Estimated by a model fitted to DFT

[ML-estimated HSE06] 4H-SiC, one P atom in place of a host C atom directly beside the Fe interstitial: energy lowering upon pairing, P_C(+1) + Fe_i(+1) → P_C–Fe_i(+2) = -0.51 eV
[ML-HSE06] bixbyite In2O3, extra Be atom between lattice sites and substitutional Zr on the In site side by side: binding energy (positive if they attract) (Zr_In(+1) + Be_i(+2) → Zr_In–Be_i(+3)) = -0.73 eV
[ML-predicted HSE06] bulk 2H-MoS2, Ca_Mo-V_S complex: binding energy at E_F = mid-gap = 0.88 eV
[ML-HSE06] α-Al2O3 (R-3c), Te_O-V_Al complex: energy gain upon Te_O(+2) + v_Al(+1) → Te_O–v_Al(+3) = 7.31 eV
[ML-estimated HSE06] wurtzite GaN (P63mc), P_N-Ni_i complex: reaction energy gain for P_N(0) + Ni_i(0) → P_N–Ni_i(0) = 0.26 eV
[ML-predicted HSE06] β-Si3N4, Ge on Si's site next to interstitial C: binding energy (positive if they attract) (Ge_Si(0) + C_i(-1) → Ge_Si–C_i(-1)) = 0.35 eV
[ML-predicted HSE06] wurtzite ZnO (P63mc), N-on-O substitution next to Nb at a site normally held by Zn: defect-pair binding energy for N_O(-1) + Nb_Zn(+2) → N_O–Nb_Zn(+1) = 1.7 eV
[ML-HSE06] 2H-WS2 (P63/mmc), Cu_W substitution next to K on the W site: binding energy (positive if they attract) (Cu_W(0) + K_W(0) → Cu_W–K_W(0)) = 1.86 eV
[ML-estimated HSE06] bixbyite Y2O3, complex of Fe on the Y sublattice and Ta at a site normally held by Y at nearest-neighbour separation: binding energy for all-neutral constituents = 2.48 eV
[ML-HSE06] alpha-quartz GeO2, C substituting for O and the Ti_Ge substitutional defect on neighbouring sites: binding energy (positive if they attract) (C_O(+3) + Ti_Ge(+1) → C_O–Ti_Ge(+4)) = 1.38 eV
[ML-estimated HSE06] monoclinic ZrO2, complex of In on the Zr site and P replacing a Zr atom: equilibrium binding energy at the conduction band's bottom = -0.23 eV
[ML-HSE06] rutile SnO2, interstitial C atom paired with the Nb-on-Sn substitution at nearest-neighbour distance: charge-conserving binding energy for Nb_Sn(+1) + C_i(+2) → Nb_Sn–C_i(+3) = -0.25 eV
[ML-HSE06] 2H-WSe2, Fe replacing W next to vanadium at an interstitial site: complex binding energy (energy cost of separating the pair) for EF at the CBM = 1.19 eV
[surrogate HSE06] monoclinic HfO2, one O atom in an interstitial position directly beside K occupying one Hf site: Fermi-level-dependent binding energy at the conduction band's bottom = -0.35 eV
[ML-predicted HSE06] zinc-blende GaP (F-43m), one P atom in an interstitial position and the Na_Ga substitutional defect side by side: binding energy (positive if they attract) (Na_Ga(-2) + P_i(-1) → Na_Ga–P_i(-3)) = -0.4 eV
[estimated HSE06] hafnon (HfSiO4), Ti_Si substitution next to Zn substituting for Si: binding energy when E_F lies at mid-gap = 0.18 eV
[ML-predicted HSE06] crystalline InGaZnO4, with Ga and Zn ordered in rows, empty Ga lattice site and Hf substituting for Zn side by side: binding energy for all-neutral constituents = 4.57 eV
[ML-predicted HSE06] Si-I, Li_i defect immediately neighbouring Se substituting for Si: energy released by the reaction Se_Si(0) + Li_i(+1) + e⁻ → Se_Si–Li_i(0) = 0.54 eV
[estimated HSE06] wurtzite AlN (P63mc), C_Al-N_i complex: binding energy for all-neutral constituents = 4.89 eV
[surrogate HSE06] Hf0.5Zr0.5O2 in hafnia's polar orthorhombic form, with Hf and Zr in alternate (001) planes, Cu_Hf-Si_Hf pair: complex binding energy, Cu_Hf(-1) + Si_Hf(+1) → Cu_Hf–Si_Hf(0) = 1.05 eV
[ML-predicted HSE06] SiGe, ordered as zinc blende (the real alloy is random), Bi on Si's site next to S on Ge's site: complex binding energy for total charge 0 = 1.46 eV
[surrogate HSE06] anatase (TiO2), substitutional Al on the Ti site with C occupying one Ti site as its nearest neighbour: binding energy (attraction positive) for Al_Ti(-1) + C_Ti(0) → Al_Ti–C_Ti(-1) = 0.36 eV
[ML-estimated HSE06] cubic Sc2O3, nearest-neighbor pair of niobium in place of one scandium atom and indium at a scandium site: pair binding energy (In_Sc(-2) + Nb_Sc(0) → In_Sc–Nb_Sc(-2)) = 0.36 eV
[ML-predicted HSE06] diamond, complex of substitutional O on the C sublattice and an extra, interstitial Cl atom: binding energy for O_C(0) + Cl_i(+1) → O_C–Cl_i(+1) = 3.76 eV